Read every value below as a machine-learned estimate of what the stated method would give, not as a calculation or measurement. Some random noise has been added.

The value we adopt for the ML-predicted r²SCAN separation energy per unit area (after relaxation, impurity kept on the side that minimizes the energy) of a film of Sb(0001) on Zr-terminated ZrB2(0001) with 11.5 atoms of F per square nanometre at the interface (remark: not checked against measurements) is 0.31 J m-2.
We consider Cu(001) deposited over 2.3e14 B atoms per square centimetre on ZrO2-terminated BaZrO3(001) (remark: not checked against measurements), for which the ML-predicted r²SCAN relaxed work of separation (cost per unit area of detaching the film, with the impurity on the more favourable face) is 1.28 J m-2.
Within the ML-predicted r²SCAN approximation, the segregation energy (final minus initial energy as the dopant leaves the semiconductor interior for the best interface site) for the Li (bcc)/Ge(110) interface with N at an interstitial site (remark: an idealized interface) takes the value -2.69 eV.
The table lists the ML-predicted HSE binding energy (positive if they attract) (between neutral defects) for the complex formed by hafnium-site beryllium and oxygen-site selenium (BeHf–SeO) in o-hafnium oxide (Pca21) as 3.1 eV.
The entry for an interface between amorphous TiO2 and Si(001) containing substitutional Sb (remark: an idealized interface; a learned potential made the glass) records the ML-predicted r²SCAN segregation energy (best interface site versus semiconductor bulk, negative values favour pile-up) as -0.49 eV.
What does ML-predicted HSE give for the interstitial detachment energy (cost of moving the added interstitial far from the cluster, all species neutral) of the complex formed when a single N interstitial joins a single Ge4V defect in Si-I? about 2.94 eV.
Evaluating the pairing energy (neutral defects, energy cost of separating the pair) for a C-for-N substitution adjacent to a Zn-for-Ga substitution in alpha-GaN with ML-predicted HSE gives 0.8 eV.
ML-predicted r²SCAN puts the best-site segregation energy (interface minus semiconductor interior) for a single Pd interstitial at an interface site in the PtSn2/Si(001) stack (remark: an idealized interface) at -1.3 eV.
For the H–vacancy complex ($\mathrm{H_{O}}$–$\mathrm{V_{La}}$) in hexagonal La$_{2}$O$_{3}$ (P$\bar{3}$m1, no. 164), the binding energy (positive if they attract) (between neutral defects) at the ML-predicted HSE level of theory is about 1.6 eV.
The binding energy Eb (neutral pair from neutral constituents, energy cost of separating the pair) for S at an interstitial site neighboring substitutional Au on the Ti site in rutile (titanium dioxide), according to ML-predicted HSE, is about 1.9 eV.
With the ML-predicted r²SCAN functional, the energy of segregation (dopant at the optimal interface site minus dopant in the semiconductor) for the Ta_i defect placed at the YB12-on-Si(110) interface (remark: an idealized interface) works out to -2.27 eV.
The short answer is that the ML-predicted HSE binding energy Eb for neutral pair from neutral constituents (positive if bound) for Mg on Mo's site next to Zr on Mo's site in 2H-MoS2 (P63/mmc) is 0.7 eV.
Entry for a layer of Cu(001) on a substrate of V-terminated V2AlC(0001) with 1.3e15 Mg atoms per square centimetre sandwiched between them (remark: not checked against measurements): ML-predicted r²SCAN relaxed work of adhesion = about 2.6 J m-2.
For a substitutional Ta impurity at the Ge site neighboring a substitutional Y impurity at the Si site (TaGe–YSi) in zincblende SiGe (ordered mixed crystal), we find the ML-predicted HSE Eb for neutral pair from neutral constituents (positive if bound) to be 3.2 eV.
Our ML-predicted r²SCAN estimate of the relaxed work of separation (impurity left on the energetically preferred surface) for the Bi(0001)/VC(001) interface with S at 10.7 atoms per nm² (remark: not checked against measurements) is about 0.2 J m-2.
Entry for NiB on Si(001) with a substitutional N atom at the interface (remark: an idealized interface): ML-predicted r²SCAN best-site segregation energy (interface minus semiconductor interior) = about -1.9 eV.
